Learned estimates of DFT results for real and hypothetical materials (not first-principles results):

Calculations on Cs₃K₂AgAu₂Se₈ [C2/m, monoclinic] with ML-DFT-r2SCAN yield a hole mass of 1.77 m0.
With ML-r²SCAN+rVV10, we obtain for BaBi₂O₄ [C2/m, monoclinic] a hole mass of 2.52 m0.
Calculations on Na₂Cr₂ZrS₆ [C2/m, monoclinic] with ML-DFT-r2SCAN yield a hole mass of 1.79 m0.
With ML-DFT-r2SCAN, we obtain for Mn₂InCr₃S₈ [R-3m, rhombohedral] a hole mass of 2.27 m0.
Calculations on Ba2GeO3 [P212121] with ML-r²SCAN, averaged at 300 K, over all directions yield an average hole effective mass of 2.02 m0.
With ML-r²SCAN+rVV10, we obtain for C8H4Br2O2 [C2/c] a hole mass of 4.3 m0.
With ML-DFT-r2SCAN, we obtain for KBrF₆ [R-3m, rhombohedral] a hole mass of 4.3 m0.
With ML-r²SCAN+rVV10, we obtain for Sr₄GeP₄ [P4₂/nmc, tetragonal] a hole mass of 1.00 m0.
With an ML model of a calculation of effective masses (r²SCAN on HSE06's structure, without spin-orbit coupling), we obtain for Ag₂CdGeO₄ [I-4, tetragonal] an average hole effective mass of 2.92 m0.
Calculations on Sr₂Ca₁₄Sb₇PH₈ [P-1, triclinic] with ML-r²SCAN+rVV10, without spin-orbit coupling, averaged at 300 K, over all directions yield an average hole effective mass of 0.72 m0.
With ML-DFT-r2SCAN, we obtain for BaPuO₄ [Pbcm, orthorhombic] a hole mass of 5.4 m0.
With ML-r²SCAN, averaged at 300 K, over all directions, we obtain for Cd₂AuAlS₄ [I-42m, tetragonal] an average hole effective mass of 1.29 m0.
Calculations on KNaGeF6 [Pnma] with ML-DFT-r2SCAN yield a hole mass of 23.5 m0.
Calculations on LaAu(CO3)2 [P2/m] with ML-DFT-r2SCAN yield a hole mass of 4.4 m0.
Calculations on BaTc₃PdI₆F₁₀ [Cmc2₁, orthorhombic] with ML-r²SCAN+rVV10 yield a hole mass of 2.72 m0.
Calculations on GaCoO₃ [P3₁21, trigonal] with ML-r²SCAN+U yield a hole mass of 6.2 m0.
With ML-r²SCAN+rVV10, we obtain for AlI₄ [C2/m, monoclinic] a hole mass of 2.21 m0.
With ML-r²SCAN+U, we obtain for TiMn2Sn3C6O22 [P21] a hole mass of 14.6 m0.
With ML-r²SCAN+rVV10, without spin-orbit coupling, averaged at 300 K, over all directions, we obtain for BaScYSe₄ [P4/nbm, tetragonal] an average hole effective mass of 0.71 m0.
Calculations on C₈H₆BCl₂N [P-1, triclinic] with ML-r²SCAN+rVV10 yield a hole mass of 5.9 m0.
Calculations on Sc(OH)2Br [P21/m] with ML-r²SCAN+rVV10 yield a hole mass of 1.30 m0.
Calculations on Na₅Fe₆Mo₂Br₁₃F₁₅ [P3, trigonal] with ML-r²SCAN+U yield a hole mass of 10.2 m0.
Calculations on TlNbO₃ [Amm2, orthorhombic] with ML-DFT-r2SCAN yield a hole mass of 0.79 m0.
Calculations on Tl₃Mn₂Br₇ [I4/mmm, tetragonal] with ML-r²SCAN+U+rVV10 yield a hole mass of 2.23 m0.